Neural-network predictions (not calculations)

(010)-oriented FePaAsO5 surface (C2/c, monoclinic), from the bulk band edges; ML-r²SCAN+U; valence band maximum below the vacuum level: 5.7 eV
MgHgS2 (P63/mmc), (11-20) surface, from the bulk band edges; ML-HSE06; valence band maximum below the vacuum level: 6.4 eV
(10-14)-oriented Sr3YMoO6 surface (R-3c, rhombohedral), from the bulk band edges; ML-r2SCAN; valence band maximum below the vacuum level: 2.6 eV
(20-1)-oriented FeCr2Se4 surface (C2/m, monoclinic), from the bulk band edges; ML-HSE06; valence band maximum below the vacuum level: 5.6 eV
(10-1)-oriented K3La2NpS6 surface (C2/m, monoclinic), from the bulk band edges; ML-HSE06; valence band maximum below the vacuum level: 4.2 eV
(101)-oriented Sr2SF2 surface (I4/mmm, tetragonal), from the bulk band edges; ML-r²SCAN+rVV10; valence band maximum below the vacuum level: 4.4 eV
(111)-oriented ordered GeSe0.5S0.5 surface (P2_1/c, monoclinic), from the bulk band edges; ML-HSE06; valence band maximum below the vacuum level: 5.4 eV
(10-14)-oriented ScLaF6 surface (R-3, rhombohedral), from the bulk band edges; ML-HSE06; valence band maximum below the vacuum level: 11.2 eV
(110)-oriented Zn4B6O12Se surface (I-43m, cubic), from the bulk band edges; ML-HSE06; valence band maximum below the vacuum level: 8.6 eV
(10-11)-oriented MgTiF6 surface (R-3, rhombohedral), from the bulk band edges; ML-r2SCAN; valence band maximum below the vacuum level: 11.1 eV
ZnAlIO6 (P-31c), (0001) surface, from the bulk band edges; ML-r2SCAN; valence band maximum below the vacuum level: 8.0 eV
CsSmGeS4 (P212121), (001) surface, from the bulk band edges; ML-HSE06 (remark: 4f levels left out); valence band maximum below the vacuum level: 4.5 eV
YSbO4 (P21/c), (11-1) surface, from the bulk band edges; ML-r2SCAN; valence band maximum below the vacuum level: 7.5 eV
(12-1)-oriented Bi3MnS6 surface (P2_1/m, monoclinic), from the bulk band edges; ML-r2SCAN; valence band maximum below the vacuum level: 5.4 eV
TiO2 (I4/mmm), (301) surface, from the bulk band edges; ML-r2SCAN; valence band maximum below the vacuum level: 7.4 eV
(11-2)-oriented CaGaNbO5 surface (C2/c, monoclinic), from the bulk band edges; ML-HSE06; valence band maximum below the vacuum level: 8.2 eV